# A fitted model's guesses (not simulated directly)

| Formula | Functional | Remark | Electron barrier [eV] |
|---|---|---|---|
| a-PrYO3 on a GaN substrate | ML-r2SCAN with hybrid band edges | a learned potential made the glass; this method failed a lab check; 4f levels left out | 1.4 |
| a-B0.9Al0.1O1.5 on a GaN substrate | ML-r2SCAN with hybrid band edges | a learned potential made the glass; this method failed a lab check | 4.7 |
| a-Ho0.9Mg0.1O1.45 on a GaN substrate | ML-r2SCAN with hybrid band edges | a learned potential made the glass; this method failed a lab check; 4f levels left out | 1.3 |
| a-Sc0.7Mg0.3O1.35 on a GaP substrate | ML-r2SCAN with hybrid band edges | a learned potential made the glass; this method failed a lab check | 1.4 |
| a-Ga0.5Hf0.5O1.5N0.17 on a 1L-WSe2 substrate | ML-r2SCAN with hybrid band edges | a learned potential made the glass; this method failed a lab check | 0.8 |
| a-Ho0.5Ga0.5O1.09N0.27 on a 4H-SiC substrate | ML-r2SCAN with hybrid band edges | a learned potential made the glass; this method failed a lab check; 4f levels left out | -0.4 |
| a-Zr0.7La0.3O1.85 on an AlGaAs2 substrate | ML-r2SCAN with hybrid band edges | a learned potential made the glass; this method failed a lab check | 1.0 |
| amorphous Ge0.7Zr0.3O2 on GaN | ML-r2SCAN with hybrid band edges | a learned potential made the glass; this method failed a lab check | 1.4 |